{"compound": "amorphous Ge11In14Se29Si46", "method": "ML-r2SCAN+rVV10", "remark": "a learned potential made the glass", "density [g/cm³]": 4.12}
{"compound": "amorphous Lu47Zr25Ti18Al10 oxide", "method": "ML-r2SCAN+rVV10", "remark": "a learned potential made the glass", "density [g/cm³]": 6.89}
{"compound": "a-Zn0.85Al0.15O1.07", "method": "ML-r2SCAN+rVV10", "remark": "a learned potential made the glass", "density [g/cm³]": 5.07}
{"compound": "amorphous Si48In37Al15 oxide", "method": "ML-r2SCAN+rVV10", "remark": "a learned potential made the glass", "density [g/cm³]": 4.06}